Surrogate-model predictions

formula; theory; remark; work of separation [J/m²]
monoclinic Ti₈Se₃(001) on top of cubic germanium(110); surrogate r2SCAN+rVV10; this method failed a lab check: work of separation; 2.45
P4/mmm Sr2Nb5O9(001) on P6/mmm YCu5(0001); surrogate r2SCAN+rVV10; -; 2.14
cubic SrPd₂(111) on top of trigonal BaMg₂Sb₂(0001); surrogate r2SCAN+rVV10; this method failed a lab check: work of separation; 1.33
hexagonal BaAg₅(10-10) on top of cubic scandium nitride (100); surrogate r2SCAN+rVV10; this method failed a lab check: work of separation; 0.94
delafossite PtCoO₂(0001) on top of silica(101) [P4₁2₁2]; surrogate r2SCAN+rVV10; this method failed a lab check: work of separation; 3.09
Ibam Ti6Ge5(110) on I4/mmm VNi3(101); surrogate r2SCAN+rVV10; -; 4.42
hexagonal Pd₂Ge(11-21) on top of tetragonal manganese(II) fluoride (101); surrogate r2SCAN+rVV10; this method failed a lab check: work of separation; 0.67
scandium(0001)/rhombohedral MoB2-structured molybdenum diboride (01−12) interface; surrogate r2SCAN+rVV10; this method has passed no lab check, and failed one on pairs that react; 4.16
rhombohedral KPrO₂(0001) on top of rhombohedral Bi₂Te₂S(0001); surrogate r2SCAN+rVV10; -; 0.39
hexagonal Mo₂GaC(0001) on top of orthorhombic Pd₇Se₄(110); surrogate r2SCAN+rVV10; -; 3.62
hexagonal ruthenium(10-10) on top of cubic strontium zirconate (100); surrogate r2SCAN+rVV10; this method failed a lab check: work of separation; 2.15
orthorhombic Ta₅B₆(010) on top of hexagonal gallium nitride (10-10); surrogate r2SCAN+rVV10; this method failed a lab check: work of separation; 2.53
monoclinic hafnium triselenide (001) on top of orthorhombic thallium fluoride (100); surrogate r2SCAN+rVV10; -; 0.28
hexagonal niobium diboride (11-20) on top of tetragonal Cr₅B₃(001); surrogate r2SCAN+rVV10; -; 5.16
C40 niobium digermanide (0001) on top of hexagonal silver cobalt oxide (0001); surrogate r2SCAN+rVV10; this method failed a lab check: work of separation; 2.17
silver(111)/X1 oxyorthosilicate-structured lanthanum oxyorthosilicate (100) interface; surrogate r2SCAN+rVV10; this method failed a lab check: a work of adhesion's change between two substrates; 0.75